Learned estimates of DFT results for real and hypothetical materials (not first-principles results):

When Pt4AlGe3 (Pm) is calculated with ML-r2SCAN, the hydrostatic bulk modulus is 164 GPa.

When ZnMg4O2F11 (No. 1) is calculated with ML-r2SCAN, the electron polaron binding is 318 meV.